Surrogate-model predictions

Zr₃O (0001) [R3̄c] on top of Li (100) [Im3̄m]; ML-estimated r2SCAN+rVV10; work of separation W_sep 1.7 J m-2
4H SiC (0001)A on top of ZrO₂ (111) [Fm3̄m]; ML-estimated r2SCAN+rVV10; work of separation W_sep 2.2 J m-2